# Machine-learning estimates (not calculations)

Crystal  Space group  Theory  ε_2 at 1.25 eV excluding the intraband (Drude) term
rhombohedral Ti6GaSn intermetallic  R-3, #148  ML-r2SCAN  32.5
rhombohedral La6RuIr intermetallic  R-3, #148  ML-r2SCAN  30.1
Eu2Ti3MnGa3Ru  P21/c  ML-r2SCAN  26.9
tetragonal BaSr2Ca3 intermetallic  P4/mmm, #123  ML-r2SCAN  15.2
rhombohedral AlNi18PdRu2Tc2  R-3m, #166  ML-r2SCAN  55.2
CaHoGa3Ni6Au2  P42/mnm  ML-r2SCAN  29.2
tetragonal MnPd2Zn3 intermetallic  P4/mmm, #123  ML-r2SCAN  27.8
LaSc2Ag2Ge2  R-3m  ML-r2SCAN  18.9
monoclinic MgGaAgGe (magnesium gallium silver germanide)  Pm, #6  ML-r2SCAN  31.5
trigonal LaYAu2Ge2 (lanthanum yttrium gold germanide)  P-3m1, #164  ML-r2SCAN+rVV10  31.8
cubic WZn intermetallic  Pm-3m, #221  ML-r2SCAN  27.8
KBa6La2N3  P4/nmm  ML-r2SCAN+rVV10  8.1
tetragonal AuSi4Zn5  P4/mmm, #123  ML-r2SCAN  29.6
tetragonal Cu4Au4Ca intermetallic  I4/m, #87  ML-r2SCAN  22.6
monoclinic La2PdAg intermetallic  P21/m, #11  ML-r2SCAN  21.9
orthorhombic CaGeIrSn  Cmc21, #36  ML-r2SCAN  20.7